Neural-network predictions for real and hypothetical materials (not calculations).

Within ML-DFT-r2SCAN, a film of NbNi3 on AlGaSb2(001) is found to have an interface energy of 0.66 J/m².